{"formula": "Na3Bi2ScO6", "sg": "C2/m", "xc": "ML-r2SCAN shifted to the HSE06 gap + spin-orbit coupling", "efficiency of an ideal solar cell 0.5 μm thick by direct absorption [%]": 5.4}
{"formula": "Cd₄BeMg₂S₇", "sg": "Cc", "xc": "ML-r2SCAN shifted to the HSE06 gap", "efficiency of an ideal solar cell 0.5 μm thick by direct absorption [%]": 5.4}
{"formula": "ZnBiIO₆", "sg": "P312", "xc": "ML-r2SCAN shifted to the HSE06 gap", "efficiency of an ideal solar cell 0.5 μm thick by direct absorption [%]": 1.3}
{"formula": "Au₂NiMgF₁₀", "sg": "C2/c", "xc": "ML-r2SCAN shifted to the HSE06 gap", "efficiency of an ideal solar cell 0.5 μm thick by direct absorption [%]": 0.3}